Rough figures, taken from calculations and perturbed at random.

The table lists the approximate HSE06 hybrid DFT peak energy of the highest guest-atom jump for F migration by the vacancy mechanism in SnO (P4/nmm, tetragonal, on O's site, paired with a vacancy of O, charge +1) as 1.48 eV.
The approximate r2SCAN meta-GGA peak energy of the highest guest-atom jump for V(Rh)-mediated Ta(Rh) diffusion in rhodium is about 1.45 eV.
Approximate r2SCAN meta-GGA | V(Zn)-mediated Ti(Zn) diffusion in zinc oxide (neutral charge state) | peak energy of the highest guest-atom jump | 1.05 eV
Using approximate r2SCAN meta-GGA, we find that the peak energy of the highest guest-atom jump for V(Sc)-mediated B(Sc) diffusion in bixbyite scandium oxide (3- charge state) is 2.40 eV.
Within the approximate r2SCAN meta-GGA approximation, the peak energy of the highest guest-atom jump for V(N)-mediated P(N) diffusion in gallium nitride (1+ charge state) takes the value 3.9 eV.
Modelling V(In)-mediated La(In) diffusion in bixbyite indium oxide (3- charge state) with approximate HSE06 hybrid DFT, one finds that the peak energy of the highest guest-atom jump is about 1.86 eV.
For V(Nb)-mediated Pd(Nb) diffusion in niobium, the peak energy of the highest guest-atom jump at the approximate r2SCAN meta-GGA level of theory is about 0.71 eV.
For V(O)-mediated N(O) diffusion in polar orthorhombic hafnium oxide (1+ charge state), the peak energy of the highest guest-atom jump at the approximate HSE06 hybrid DFT level of theory is about 1.40 eV.
Going by approximate HSE06 hybrid DFT, the peak energy of the highest guest-atom jump for V(Zr)-mediated Ge(Zr) diffusion in monoclinic zirconia (4- charge state) should be 2.32 eV.
Approximate r2SCAN meta-GGA puts the peak energy of the highest guest-atom jump for V(N)-mediated S(N) diffusion in titanium nitride at about 4.3 eV.
Entry for V(B)-mediated Be(B) diffusion in zincblende boron nitride (4- charge state) (remark: The guest and the vacancy have formal charges of one sign, so they may repel, and be kept together only by the definition): approximate HSE06 hybrid DFT peak energy of the highest guest-atom jump = 2.80 eV.
Result for V(Ca)-mediated Cu(Ca) diffusion in fluorite-type calcium fluoride (2- charge state, unpaired electrons: 1), approximate HSE06 hybrid DFT level, peak energy of the highest guest-atom jump: 1.43 eV.
We consider La migration by the vacancy mechanism in Y2O3 (Ia-3, bixbyite, on Y's site, paired with a vacancy of Y, charge -3), for which the approximate r2SCAN meta-GGA peak energy of the highest guest-atom jump is about 2.30 eV.
If you need the peak energy of the highest guest-atom jump for Al migration by the vacancy mechanism in SiC (P63mc, 4H, on Si's site, paired with a vacancy of Si, charge -1, unpaired electrons: 2), approximate r2SCAN meta-GGA gives 3.75 eV.
For V(Sc)-mediated In(Sc) diffusion in bixbyite scandium oxide (3- charge state), approximate r2SCAN meta-GGA gives the peak energy of the highest guest-atom jump as 2.27 eV.
For V(Ti)-mediated Ni(Ti) diffusion in hcp titanium, approximate r2SCAN meta-GGA gives the peak energy of the highest guest-atom jump as 1.21 eV.
